Estimates, from a fitted model

# ML-estimated band gap [eV]; ML-estimated atomic volume Ω [Å³]; ML-estimated formation enthalpy [eV per atom]; ML-estimated melting point [K]; ML-estimated thermal conductivity λ [W/mK]
In2SnO4 2.6 14.2 -1.8 1474 3.09
GaTa2NO5 2.9 11.1 -2.5 1871 3.57
NaCdSbTeO6 3.8 13.7 -1.5 1252 1.51
KYGe5O12 4.9 13.9 -2.3 1547 2.55
KBaCoO3 1.1 17.5 -2.0 1404 1.78
Sr3Ca9SnSb2Te16 1.2 32 -1.4 1413 0.56
Sc(SbTe)3 0.31 31 -0.51 1021 0.90
CrH9C3Br3 2.9 13.3 -0.31 406 1.87
NaInGeS4 3.0 25 -0.8 996 1.60
RbZnBr3 4.9 33 -1.6 646 0.53
Sr2Os2O7 0.22 12.9 -2.0 1760 3.45
Cd0.5Al2.25Ag0.25Te3.92Se0.08 1.8 31 -0.59 1195 1.02
Al0.1Tl2Bi0.9P2S7 1.9 25 -0.43 821 0.54
Cs0.8K0.2CoO2 1.3 17.9 -1.5 1363 2.99
MgAg2S2 1.9 19.1 -0.71 1302 0.63
RbInO2 3.6 15.4 -1.8 1717 4.19
Cu2GeHgS2.7Se1.3 1.2 21 -0.36 1115 1.11
RbErCl4 6.6 31 -2.5 990 1.05
BeAg2SiS4 3.5 19.0 -0.68 1215 0.75
Zn0.8Ga2Hg0.2Te4 1.5 30 -0.46 1102 2.01
PrCdSi2S6 2.6 22 -1.2 1284 0.93
Pmn2_1 Tl2EuSiS4 2.0 26 -1.1 1116 0.67
La4ZrTe4O4 0.9 24 -2.8 1950 1.73
Te0.95V0.05O3 3.0 11.8 -1.1 1247 15.9
EuBi2I0.6Cl0.4O4 2.0 17.9 -2.0 1362 1.67
HfZnAg2S4 2.3 22 -0.9 1284 0.63
Gd4Ti2In2Cu3O16 2.0 12.0 -2.7 1829 2.09
NiO1.66I0.3 2.9 11.3 -1.0 1568 4.24
Cs2Ir(BrO3)6 2.2 17.3 -0.36 523 1.24
GeS0.07Se0.93 1.2 23 -0.28 851 1.46
BiSCl0.11I0.89 1.6 30 -0.43 816 0.67
Pnma Ir0.85Pt0.15S2 0.77 17.0 -0.48 1583 14.1